ML-DFT-r2SCAN gives (Cs,Nb)Ox-inserted amorphous SiO2/HfO2 (inserted cations: 50% Cs, 50% Nb) (remark: a learned potential made the glass; this method failed a lab check; the HfO2 is largely crystalline) a threshold-voltage change (ΔVTH) of -1.21 V.
ML-r2SCAN+rVV10 with HSE06 band edges predicts that the trigonal Co2AlSi2(11-20)/ReO3-type UO3(100) contact, lattice match 3 (remark: this method failed a lab check) has a ΦBn of 0.4 eV.
ML-r2SCAN+rVV10 predicts that Bi(0001)/Sb2O3(100) (valentinite type) (remark: this method failed a lab check) has a work of separation of 0.2 J m⁻².
ML-HSE06+SOC gives the Sn/In0.0625Al0.25Ga0.6875P interface, (001) orientation, at the in-plane lattice constant of GaAs (remark: this method failed a lab check) a conduction band step from Sn to In0.0625Al0.25Ga0.6875P of 0.0 eV.
ML-r2SCAN+rVV10 gives two-layer NaNbCl6 (remark: this method failed a lab check) a work of separation of 0.22 J m⁻².
ML-r2SCAN+rVV10 gives a neutral Se vacancy in Cs2Ac2NpSe6 (C2/m) (Se-rich) a formation energy of 4.0 eV.
ML-r2SCAN+rVV10 gives P4/nmm LaOF(100) on Pm-3m SrZrO3(110) (remark: this method failed a lab check) a work of separation of 1.4 J m⁻².
an ML model of a learned potential predicts that amorphous Sb56Ta28La16 oxynitride with 10% N has a ρ_mass of 5.9 g/cc.
ML-r2SCAN+rVV10 with HSE06 band edges gives cubic ZnSe(110) with a cuprite Cu2O(110) overlayer a valence band step from ZnSe to Cu2O of 0.6 eV.
ML-DFT-r2SCAN gives the Bi3Ag/Al2O3 interface (remark: a learned potential made the glass) an ideal work of separation with unrelaxed surfaces of 0.2 J m⁻².
ML-DFT-r2SCAN gives the (001) surface of Sr16Ir15O48 (P-1) a surface energy per unit area of 1.0 J m⁻².
ML-r2SCAN with hybrid band edges predicts that Sr0.7N0.3O1.65 deposited on Ge (remark: a learned potential made the glass; this method failed a lab check) has a conduction band offset (Sr0.7N0.3O1.65 minus Ge) of 2.0 eV.